Estimates for ideal, clean interfaces

At the surrogate r2SCAN+rVV10 level, cubic La(100) on tetragonal MoO2(100) shows a W_sep of 3.31 J m-2.

At the surrogate r2SCAN+rVV10 level, B1 HoS(100) on cubic CdF2(110) (remark: this method failed a lab check: work of separation) shows a W_sep of 2.06 J m-2.

According to surrogate r2SCAN+rVV10, hexagonal TlInS2(0001) on orthorhombic RuP2(010) has a W_sep of 0.62 J m-2.

At the surrogate r2SCAN+rVV10 level, orthorhombic Ag3Sn(100) on body-centered cubic Mo(110) shows a W_sep of 3.19 J m-2.

According to surrogate r2SCAN+rVV10, cubic ZrO2(111) on cubic PbSe(100) has a W_sep of 0.51 J m-2.

According to surrogate r2SCAN+rVV10, cubic TaC(100) on monoclinic Ni3Sn4(20-1) has a W_sep of 1.72 J m-2.

At the surrogate r2SCAN+rVV10 level, hexagonal Hf2S(0001) on rhombohedral InF3(0001) (remark: this method failed a lab check: work of separation) shows a W_sep of 3.97 J m-2.

At the surrogate r2SCAN+rVV10 level, face-centered cubic Al(110) on cubic CeO2(110) (remark: this method failed a lab check: work of separation) shows a W_sep of 2.49 J m-2.